{"compound": "GaZnN2", "space_group": "I41/amd", "method": "ML-DFT (r2SCAN)", "elastic modulus (E) [GPa]": 202}
{"compound": "Zr3Ti6Nb6In3Ga2", "space_group": "P-3", "method": "ML-DFT (PBEsol)", "elastic modulus (E) [GPa]": 136}
{"compound": "NiB2S4O16", "space_group": "C2/c", "method": "ML-r2SCAN+U", "elastic modulus (E) [GPa]": 66}
{"compound": "lanthanum(III) phosphate", "space_group": "Pbcn", "method": "ML-r2SCAN+rVV10", "elastic modulus (E) [GPa]": 132}
{"compound": "TlTi3N", "space_group": "Pm-3m", "method": "ML-DFT (r2SCAN)", "elastic modulus (E) [GPa]": 182}
{"compound": "Mo3Ti3Ge2Si", "space_group": "I4cm", "method": "ML-DFT (r2SCAN)", "elastic modulus (E) [GPa]": 220}
{"compound": "BiZnPaTe5", "space_group": "Aem2", "method": "ML-r2SCAN+rVV10", "elastic modulus (E) [GPa]": 34.1}
{"compound": "Co6Tl11RbF36", "space_group": "P3", "method": "ML-DFT (r2SCAN)", "elastic modulus (E) [GPa]": 43.2}
{"compound": "IrPdZnIn", "space_group": "P4mm", "method": "ML-DFT (r2SCAN)", "elastic modulus (E) [GPa]": 157}
{"compound": "LaZnPrO4", "space_group": "Imma", "method": "ML-DFT (r2SCAN)", "elastic modulus (E) [GPa]": 120}
{"compound": "Cs2Ra2TiSb2TeO12", "space_group": "P1", "method": "ML-DFT (PBEsol)", "elastic modulus (E) [GPa]": 73}
{"compound": "AlInPd4", "space_group": "C2/m", "method": "ML-DFT (r2SCAN)", "elastic modulus (E) [GPa]": 112}
{"compound": "CrCo4W4", "space_group": "Fmmm", "method": "ML-DFT (r2SCAN)", "elastic modulus (E) [GPa]": 350}
{"compound": "Al2Ge4CN6", "space_group": "P21/c", "method": "ML-DFT (r2SCAN)", "elastic modulus (E) [GPa]": 277}
{"compound": "V3Mg2O8", "space_group": "P1", "method": "ML-r2SCAN+U", "elastic modulus (E) [GPa]": 154}
{"compound": "lithium metagermanate", "space_group": "P-1", "method": "ML-r2SCAN+U", "elastic modulus (E) [GPa]": 101}
{"compound": "MnTe2H2", "space_group": "P63mc", "method": "ML-r2SCAN+rVV10", "elastic modulus (E) [GPa]": 29.7}
{"compound": "ZnSm2S4", "space_group": "P63mc", "method": "ML-r2SCAN+rVV10", "elastic modulus (E) [GPa]": 68}
{"compound": "MoV2NbTe8", "space_group": "Pmm2", "method": "ML-r2SCAN+rVV10", "elastic modulus (E) [GPa]": 56}
{"compound": "Sr2PrSi", "space_group": "Pnma", "method": "ML-DFT (r2SCAN)", "elastic modulus (E) [GPa]": 43.3}
{"compound": "Ga3Zr4Lu2N3", "space_group": "Cmcm", "method": "ML-DFT (r2SCAN)", "elastic modulus (E) [GPa]": 230}
{"compound": "BaY3Mg4Si8Pd8", "space_group": "Pm", "method": "ML-DFT (r2SCAN)", "elastic modulus (E) [GPa]": 125}
{"compound": "La4ZnCo2PdO12", "space_group": "P-1", "method": "ML-r2SCAN+U", "elastic modulus (E) [GPa]": 174}
{"compound": "MnNb2Ti2", "space_group": "I4/mmm", "method": "ML-DFT (r2SCAN)", "elastic modulus (E) [GPa]": 117}
{"compound": "Ga3Mg12Y8Si", "space_group": "Amm2", "method": "ML-DFT (r2SCAN)", "elastic modulus (E) [GPa]": 76}
{"compound": "YV6Ge", "space_group": "Pm-3", "method": "ML-DFT (r2SCAN)", "elastic modulus (E) [GPa]": 140}
{"compound": "Mo2TeS7", "space_group": "P1", "method": "ML-r2SCAN+rVV10", "elastic modulus (E) [GPa]": 38.0}
{"compound": "Sn2Ni2Nd", "space_group": "I4/mmm", "method": "ML-DFT (r2SCAN)", "elastic modulus (E) [GPa]": 91}
{"compound": "Cr2Tm2VNaO6", "space_group": "Cmcm", "method": "ML-DFT (r2SCAN)", "elastic modulus (E) [GPa]": 213}
{"compound": "Al2PSe", "space_group": "R-3m", "method": "ML-DFT (r2SCAN)", "elastic modulus (E) [GPa]": 64}
{"compound": "CoMnScSi2", "space_group": "P4/nmm", "method": "ML-DFT (r2SCAN)", "elastic modulus (E) [GPa]": 215}
{"compound": "Mo3W4Fe2", "space_group": "P-3m1", "method": "ML-DFT (r2SCAN)", "elastic modulus (E) [GPa]": 321}